Machine-learning estimates, not calculations

{"compound": "hexagonal La2O3", "space_group": "P-3m1", "system": "Ag-vacancy pair (Ag(La)–V(O))", "method": "ML-hybrid DFT (HSE06)", "remark": "shallow levels aren't counted", "transition level ε(+1/0) measured from the VBM [eV]": 1.03}
{"compound": "sapphire (Al2O3)", "system": "Cl-Cu pair (Cl(i)–Cu(i))", "method": "ML-predicted hybrid DFT (HSE06)", "remark": "shallow levels aren't counted", "transition level ε(+1/0) measured from the VBM [eV]": 4.13}